Estimates, from a fitted model

For each compound: ML-estimated highest Γ-point phonon frequency [meV]; ML-estimated linear thermal expansion coefficient [10⁻⁶/K]; ML-estimated Debye temperature [kelvin]; ML-estimated bulk modulus [GPa]; ML-estimated average atomic volume [Å³]
WAuGe₂ (space group P4/mmm): 30.0, 11.0, 249, 156, 16.30
SrNd₂Ti₃O₁₀: 102, 10.5, 511, 154, 12.44
LiP(GeO₃)₂: 136, 10.5, 428, 61, 12.14
FeAg₂ClO₂ (space group P2₁/m): 74.3, 13.7, 216, 70, 15.61
Sr2CrCuO6: 102, 12.2, 366, 100, 12.79
Sr₂Fe₀.₂₄Ni₀.₇₆TeO₆: 93.5, 10.8, 402, 142, 12.40
Ca₃Sm₄Mn₄Cu₂O₁₉: 85.7, 10.5, 466, 158, 11.43
La₂K₀.₁₄Co₀.₈₆O₄: 86.7, 12.9, 381, 121, 14.10
CaZnSeO (space group P63mc): 71.5, 11.6, 320, 71, 18.89
CuN3Cl2: 187, 23.6, 183, 12.1, 18.65
CoAsO4·H2O: 315, 12.5, 434, 64, 9.92
Ag₂NaYF₆ (space group Fm-3m): 62.1, 24.2, 268, 56, 14.40
NaDyMnSb₂O₈: 96.0, 10.5, 441, 137, 12.22
Tb₃Gd₂Hf₂P₃O₁₉: 130, 5.7, 437, 153, 12.56
Te₁₆H₈N₂O₂F₂: 188, 24.2, 161, 21.9, 21.3
K₇SiSbO₈: 105, 23.8, 329, 45.9, 17.53